Estimates, from a fitted model

# ML-estimated atomic volume [Å³]; ML-estimated formation enthalpy [eV/atom]; ML-estimated melting temperature [K]; ML-estimated Young's modulus [GPa]; ML-estimated highest optical mode frequency [cm⁻¹]
HoMn4Te: 17.83, -0.41, 1600, 104, 260
Rb2NaAs7: 30.7, -0.37, 820, 22.1, 310
Ba5Si3H: 33.1, -0.47, 1200, 38.4, 590
CsCu2BiS4: 24.7, -0.54, 910, 46.3, 340
Fm-3m LiIn2Ir0.99Mn0.01: 16.73, -0.41, 1400, 110, 330
Rb6Cu12Ge4Se13: 23.8, -0.57, 1000, 44.7, 280
Zn4Si4Pb4C4ClO28: 13.35, -1.9, 1100, 72, 1600
Dy2CuGe4S12: 22.0, -1.0, 1100, 57, 440